Estimated by a model fitted to DFT

{"compound": "monoclinic ZrO2", "space_group": "P21/c", "system": "complex of the oxygen vacancy and a vacant oxygen site", "method": "ML-predicted HSE06", "complex binding energy with E_F at the conduction band's bottom [eV]": 0.21}
{"compound": "wurtzite GaN", "system": "Hf_Ga-V_Ga complex", "method": "surrogate HSE06", "binding energy for Hf_Ga(+1) + v_Ga(-2) → Hf_Ga–v_Ga(-1) [eV]": 1.49}
{"compound": "HfZrO4", "space_group": "Pc", "system": "substitutional Al on the Hf sublattice next to a N atom at an interstitial site, an ordered alloy", "method": "surrogate HSE06", "Fermi-level-dependent binding energy at the host's own trapped hole's level [eV]": 2.2}
{"compound": "Si-I", "system": "Ga_Si-Pd_Si pair", "method": "ML-HSE06", "binding energy for Ga_Si(-1) + Pd_Si(+2) → Ga_Si–Pd_Si(+1) [eV]": 1.2}
{"compound": "zinc-blende GaAs", "system": "substitutional As on the Ga sublattice next to a V_Ga vacancy", "method": "ML-HSE06", "binding energy of the 0 complex [eV]": 1.36}
{"compound": "α-Al2O3", "system": "nearest-neighbor pair of a Mg atom occupying an Al site and B on the Al site", "method": "ML-HSE06", "binding energy at E_F = the conduction band's bottom [eV]": -0.5}
{"compound": "2H-WSe2", "system": "vacancy left by a missing Se atom and Si occupying one W site on neighbouring sites", "method": "ML-predicted HSE06", "binding energy (positive if they attract) (Si_W(0) + v_Se(0) → Si_W–v_Se(0)) [eV]": 0.34}
{"compound": "3C-SiC", "system": "F occupying one C site adjacent to Se at a site normally held by Si", "method": "surrogate HSE06", "binding energy (positive if they attract) (F_C(+1) + Se_Si(+1) + 2 e⁻ → F_C–Se_Si(0)) [eV]": 2.34}